## MoSi2-type TaNi2(001)/orthorhombic titanium monosilicide (210)
ML-r²SCAN+rVV10 results
remark: this method failed a lab check
ideal work of separation (W_sep): 4.04 J/m2

## cubic hafnium oxide (110)/Ba2BiNO6(10-14) (R-3)
ML-r²SCAN+rVV10 results
remark: this method failed a lab check
ideal work of separation (W_sep): 1.64 J/m2

## α-Al(111)/cubic indium antimonide (100)
ML-r²SCAN+rVV10 results
remark: this method failed a lab check
ideal work of separation (W_sep): 0.99 J/m2

## cubic strontium fluoride (111)/monoclinic tantalum pentoxide (100), fit 2
ML-r²SCAN+rVV10 results
remark: this method failed a lab check
ideal work of separation (W_sep): 0.91 J/m2

## F-43m ZnSe(100) on Fm-3m TiC(100), fit 2
ML-r²SCAN+rVV10 results
remark: this method failed a lab check
ideal work of separation (W_sep): 0.98 J/m2

## hexagonal titanium(10-11)/cubic barium oxide (100), fit 2
ML-r²SCAN+rVV10 results
remark: this method failed a lab check
ideal work of separation (W_sep): 1.71 J/m2

## MAX-phase Ti2AlN(0001)/cubic boron arsenide (110)
ML-r²SCAN+rVV10 results
remark: this method failed a lab check
ideal work of separation (W_sep): 3.73 J/m2

## hexagonal NdGa2(0001)/tetragonal Hf5Te4(110)
ML-r²SCAN+rVV10 results
remark: this method failed a lab check
ideal work of separation (W_sep): 1.68 J/m2

## trigonal magnesium iodide (0001)/hexagonal copper scandium oxide (10-10)
ML-r²SCAN+rVV10 results
remark: this method failed a lab check
ideal work of separation (W_sep): 0.27 J/m2

## R-3c TeO3(01-12) on I-4 ZnAl2Te4(100)
ML-r²SCAN+rVV10 results
remark: this method failed a lab check
ideal work of separation (W_sep): 2.21 J/m2

## tetragonal lanthanum copper oxysulfide (101)/orthorhombic dicalcium silicide (011)
ML-r²SCAN+rVV10 results
remark: this method failed a lab check
ideal work of separation (W_sep): 1.37 J/m2

## tetragonal zirconium trialuminide (001)/α-AlAsO4(01-12)
ML-r²SCAN+rVV10 results
remark: this method failed a lab check
ideal work of separation (W_sep): 2.09 J/m2

## Pm-3m TbHg(110) on Pn-3m Cu2O(110)
ML-r²SCAN+rVV10 results
remark: this method failed a lab check
ideal work of separation (W_sep): 3.32 J/m2

## P42/mnm IrO2(110) on Fm-3m HfC(100)
ML-r²SCAN+rVV10 results
remark: this method failed a lab check
ideal work of separation (W_sep): 2.41 J/m2

## Pm-3m SrTl(111) on Pca21 ZrO2(100)
ML-r²SCAN+rVV10 results
remark: this method failed a lab check
ideal work of separation (W_sep): 1.17 J/m2

## R-3m CuAlO2(01-12) on R-3m RbLaO2(10-14)
ML-r²SCAN+rVV10 results
remark: this method failed a lab check
ideal work of separation (W_sep): 0.88 J/m2

## orthorhombic platinum monogermanide (011)/rhombohedral NaErS2(10-11), fit 3
ML-r²SCAN+rVV10 results
remark: this method failed a lab check
ideal work of separation (W_sep): 0.72 J/m2

## cubic tin telluride (100)/hexagonal Ba4Ta2O9(0001), fit 2
ML-r²SCAN+rVV10 results
remark: this method failed a lab check
ideal work of separation (W_sep): 0.37 J/m2

## Fm-3m LaN(100) on I-42d CuGaSe2(110)
ML-r²SCAN+rVV10 results
remark: this method failed a lab check
ideal work of separation (W_sep): 0.99 J/m2

## rhombohedral calcium cyanamide (01-12)/rutile iridium oxide (110)
ML-r²SCAN+rVV10 results
remark: this method failed a lab check
ideal work of separation (W_sep): 1.43 J/m2

## cubic iridium(110)/tetragonal InGaSb2(100) [zincblende (110)]
ML-r²SCAN+rVV10 results
remark: this method failed a lab check
ideal work of separation (W_sep): 3.32 J/m2

## cubic zinc selenide (100)/hexagonal zinc oxide (11-20), fit 2
ML-r²SCAN+rVV10 results
remark: this method failed a lab check
ideal work of separation (W_sep): 1.23 J/m2

## tetragonal Ba2OTe(001)/hexagonal Ta4AlC3(0001)
ML-r²SCAN+rVV10 results
remark: this method failed a lab check
ideal work of separation (W_sep): 1.22 J/m2

## post-perovskite CaPtO3(110)/monoclinic HZO(102) [ferroelectric hafnia (210)], fit 3
ML-r²SCAN+rVV10 results
remark: this method failed a lab check
ideal work of separation (W_sep): 2.46 J/m2